# Machine-learning estimates for materials that may not exist

At the ML-r²SCAN level, CaGa2S4 (P21/c) shows a modulus of rigidity of 21 GPa.
According to ML-r²SCAN, the amorphous hafnium oxide–crystalline Nb₃HfC₄ interface (remark: a learned potential made the glass) has a W_sep (unrelaxed) of 1.8 J/m2.